Approximate values from a learned model for known or invented materials.

We ran ML-r²SCAN+rVV10 on FH₇O₃Si₆ (P1) and found that its energy offset between the first and second valence bands is 0.742 eV.

We ran ML-r²SCAN+rVV10 on C₉H₇BrTlN₃O₂ (P1̄) and found that its energy offset between the first and second valence bands is 0.032 eV.

We ran ML-r²SCAN on Pr17Dy6YO36 (P1) and found that its energy offset between the first and second valence bands is 0.002 eV.

We ran ML-r²SCAN+rVV10 on AgCl₆LiSe (P312) and found that its energy offset between the first and second valence bands is 0.303 eV.